| Compound | Symmetry | Functional | Electron mass (in the ab plane) [m_e] |
|---|---|---|---|
| CsV3O6(SeO3)2 | P63 | ML-r²SCAN | 8.4 |